Machine-learning estimates, not calculations

compound, symmetry, case, theory, remark, result
h-BN, P63/mmc, complex of N at a site normally held by B and Y at a site normally held by B at nearest-neighbour separation, surrogate HSE06, -, binding energy (positive if they attract) (between neutral defects) 1.26 eV
GaAs, F-43m, "vacancy-mediated C diffusion, zinc-blende, on As's site, paired with a vacancy of As, charge -1", ML-r2SCAN, -, rate-limiting migration barrier 2.49 eV
Cu2O, Pn-3m, C on O's site next to a vacancy of Cu, surrogate HSE06, shallow levels aren't counted, E_C − ε(-1/-2) 0.21 eV
4H-SiC, P63mc, complex of magnesium in place of one silicon atom and a F_i interstitial, ML-HSE06, shallow levels aren't counted, transition level above valence band (+1/0) 0.52 eV
C, Fd-3m, In_C-C_i pair, ML-HSE06, -, stabilization energy of the pair in In_C(-1) + C_i(-1) → In_C–C_i(-2) 1.88 eV
zinc-blende GaP, -, "Br(i), q = +3", ML-estimated r2SCAN, -, hopping barrier for long-range diffusion 1.53 eV
HfZrO4, Pc, "K interstitial beside a Cd_Zr substitution, an ordered alloy", ML-estimated HSE06, -, pair binding energy for a Fermi level at mid-gap 0.82 eV
ZrO2, P21/c, "Co on interstitial sites, q = +2, monoclinic", estimated r2SCAN, -, activation energy for migration 3.17 eV
monoclinic HfO2, -, Mg atom occupying a Hf site next to a Na_i interstitial, estimated HSE06, shallow levels aren't counted, +1/-1 charge-state transition energy above the VBM 0.99 eV
GaN, P63mc, "iron migration by the interstitial mechanism, wurtzite, charge 0", estimated r2SCAN, -, migration energy 0.89 eV
rutile SnO2, P42/mnm, P substituting for O and the Ni_Sn substitutional defect side by side, ML-predicted HSE06, -, E_B (neutral) 3.26 eV
In2O3, Ia-3, "vacancy-mediated molybdenum diffusion, bixbyite, on In's site, paired with a vacancy of In, charge -2", ML-estimated r2SCAN, -, migration barrier 3.02 eV
alpha-quartz SiO2, P3221, barium replacing a silicon atom next to magnesium at a silicon site, estimated HSE06, -, Fermi-level-dependent binding energy at the valence band's top 1.3 eV
InGaZnO4, P2/m, "I on O's site next to Sb on In's site, an ordered alloy", ML-estimated HSE06, -, pair binding energy for a Fermi level at mid-gap -0.92 eV
TiSi2, Fddd, "substitutional Au on the Ti sublattice diffusing with a Ti vacancy, C54", estimated r2SCAN, -, long-range migration barrier 4.57 eV
MgO, Fm-3m, "P_Mg + V_Mg complex in charge state -1, rock-salt", surrogate r2SCAN, -, migration energy 2.45 eV